Surrogate-model predictions

wurtzite AlN [P63mc], Br on N's site next to S on N's site by ML-estimated HSE → E_b for neutral defects (positive means attraction) 0.23 eV
bromellite (BeO), (C_Be–P_O) defect complex by ML-estimated HSE → E_b for (C_Be-P_O)′′′′ formed from C_Be′′′ + P_O′ (positive means attraction) 1.16 eV
alpha-Al2O3 [R-3c], (C_O–Te_O) defect complex by ML-HSE → E_b for Fermi energy at mid-gap (positive means attraction) 1.55 eV
monoclinic HfO2 [P21/c], Cu interstitial complexed with a vanadium interstitial by ML-predicted HSE → E_b for Fermi level at the host's own trapped hole's level (positive means attraction) -1.49 eV